Machine-learning estimates, not calculations

{"compound": "4H-SiC", "system": "iron-gallium pair (Fe_C–Ga_C)", "method": "ML-HSE06", "binding energy (positive if they attract) (Fe_C(+2) + Ga_C(0) → Fe_C–Ga_C(+2)) [eV]": 0.91}
{"compound": "α-Al2O3", "system": "lanthanum-nickel pair (La_Al–Ni_Al)", "method": "ML-predicted HSE06", "remark": "shallow levels aren't counted", "transition level above valence band (-1/-2) [eV]": 6.69}
{"compound": "GaN", "system": "iron-carbon pair (Fe_Ga–C_i)", "method": "estimated HSE06", "binding energy (positive if they attract) (Fermi level at the valence band's top) [eV]": 0.35}
{"compound": "baddeleyite (ZrO2)", "system": "manganese-nitrogen pair (Mn_Zr–N_i)", "method": "ML-estimated HSE06", "binding energy (positive if they attract) (Fermi level at the conduction band's bottom) [eV]": -0.58}